# Estimates from a network trained on simulations for materials that may not exist (not first-principles results)

Compound  Symmetry  Case  Method  Result
Ga2 N3 Si1  #31  (100) surface  ML-r2SCAN  ionization potential (IP) 5.6 eV
Ge8 Ni1 Sn23 Te32  #8  -  ML-r2SCAN+rVV10  estimated band gap 0.0 eV